Within ML-HSE06, UGd2Ba3O9 (P-3m1, no. 164) is found to have a predicted least direct gap with spin-orbit coupling of 3.4 eV.
Within ML-HSE06, NbVTeO8 (Pnma) is found to have a predicted least direct gap with spin-orbit coupling of 3.5 eV.
Within ML-HSE06, Sn4YCsS10 (P-1, no. 2) is found to have a predicted least direct gap with spin-orbit coupling of 2.4 eV.
AtH3 (Cmc21, no. 36) was studied in ML-HSE06, where its predicted least direct gap with spin-orbit coupling equals 3.6 eV.
Within ML-HSE06, HfAg2BaF8 (Pmmm, no. 47) is found to have a predicted least direct gap with spin-orbit coupling of 4.4 eV.
FrSn2Br3F2 (P1) was studied in ML-r2SCAN+rVV10, where its predicted least direct gap with spin-orbit coupling equals 3.1 eV.
AuAg2SbS4 (I-4, no. 82) was studied in ML-r2SCAN, where its predicted least direct gap with spin-orbit coupling equals 0.1 eV.
Within ML-r2SCAN+rVV10, Cs3Sb2Cl9 (P-3m1, no. 164) is found to have a predicted least direct gap with spin-orbit coupling of 2.3 eV.
Within ML-HSE06, PbKIO6 (P6322, no. 182) is found to have a predicted least direct gap with spin-orbit coupling of 3.2 eV.
Within ML-r2SCAN+rVV10, Ra3YS5 (P1) is found to have a predicted least direct gap with spin-orbit coupling of 1.3 eV.
Within ML-GW (G₀W₀@r2SCAN), MgCu2GeSe2S2 (Pmn21, no. 31) is found to have a predicted least direct gap with spin-orbit coupling of 1.4 eV.
Y6UIn4Te2O20 (Cc) was studied in ML-r2SCAN+rVV10, where its predicted least direct gap with spin-orbit coupling equals 1.0 eV.
Within ML-HSE06, ZnCoSe2 (P-4m2) is found to have a predicted least direct gap with spin-orbit coupling of 2.5 eV.
Within ML-r2SCAN, Hf21Ti2TeO48 (P21) is found to have a predicted least direct gap with spin-orbit coupling of 2.5 eV.
Within ML-r2SCAN, Hf5O9S (P21/c, no. 14) is found to have a predicted least direct gap with spin-orbit coupling of 2.8 eV.
Within ML-HSE06, BiNi2La2Sb (Pm, no. 6) is found to have a predicted least direct gap with spin-orbit coupling of 0.7 eV.
RbHP (Amm2) was studied in ML-r2SCAN+rVV10, where its predicted least direct gap with spin-orbit coupling equals 1.9 eV.
Within ML-r2SCAN, MnMgN2 (R-3m, no. 166) is found to have a predicted least direct gap with spin-orbit coupling of 1.3 eV.
C6H7CdCl2NO (P-1, no. 2) was studied in ML-r2SCAN+rVV10, where its predicted least direct gap with spin-orbit coupling equals 3.3 eV.
Within ML-r2SCAN, Y2AgMnO2Te2 (P-4m2) is found to have a predicted least direct gap with spin-orbit coupling of 0.7 eV.
Within ML-GW (G₀W₀@r2SCAN), YNdO3 (Ibca, no. 73) (remark: 4f levels left out) is found to have a predicted least direct gap with spin-orbit coupling of 5.9 eV.
Sn3Zn2K4Po2 (P21/c, no. 14) was studied in ML-r2SCAN, where its predicted least direct gap with spin-orbit coupling equals 0.5 eV.
Within ML-HSE06, CdGe3Te4 (Amm2, no. 38) is found to have a predicted least direct gap with spin-orbit coupling of 0.7 eV.
Within ML-HSE06, MoO2F2 (Cc, no. 9) is found to have a predicted least direct gap with spin-orbit coupling of 4.4 eV.